Predictions of a model fitted to DFT for materials that may not exist (not simulated directly)

ML-HSE06+SOC gives the GaAs/Al0.8125In0.1875As interface, pseudomorphic on GaP(001) (remark: this method failed a lab check) an electron barrier from the first layer into the second of -0.42 eV.

ML-r²SCAN predicts that MoRu3W2O12 (C2/c, #15) has a bulk modulus of 249 GPa.

ML-HSE gives ZnV5S8 (I-4m2) an electronic permittivity of 9.7.

ML-r2SCAN+rVV10 gives the WSSe monolayer (S side down)/IrTe2 interface a unrelaxed work of separation of 0.31 J/m².

an ML model of the study of adsorption in HSE06+D4 (starting from r2SCAN+rVV10's structures) gives the (0001) face of YAl10Fe2Ni4Ru2 (P6_3/mmc, #194) an adsorption energy of S by HSE06+D4 of -2.55 eV.

ML-r2SCAN+rVV10 with HSE06 band edges predicts that the PdSe2 monolayer/Co(0001) interface (remark: this method failed a lab check) has an electron barrier of 1.05 eV.

ML-r²SCAN gives SrReN3 (Aem2, #39) a bulk modulus of 68 GPa.

ML-r²SCAN gives the (013) face of BaLa2H8 (Immm, #71) a surface energy of 0.57 J/m2.

ML-r²SCAN predicts that NbCo4Rh (F-43m, #216) has a formation energy of -0.13 eV/atom.

ML-r2SCAN with HSE06 band edges predicts that substitutional chromium on the zinc site (Cr(Zn)) in ZnAl2O4 (zinc aluminate) (Fd-3m, #227) (remark: further charges may be stable) has a transition level above valence band (0/-1) of 5.95 eV.

ML-r²SCAN predicts that W8TcSi (Pmma) has a plasma frequency of 4.34 eV.

ML-r2SCAN and r2SCAN+rVV10 predicts that Bi4As2S3 (Pnma) has an electronic permittivity of 21.6.